Predictions of a model fitted to DFT for materials that may not exist.

Ba₃BSbO₇ (I4mm) was studied in ML-r²SCAN+U, where its vibrational contribution to the free energy at 50 K equals 65 meV/atom.